Q: What does ML-DFT (r2SCAN) give for CaLa2MgCu2O6 (space group Cmc2_1) (evaluated at temperature T = 300 K)?
A: The κL along c is 3.12 W m⁻¹ K⁻¹.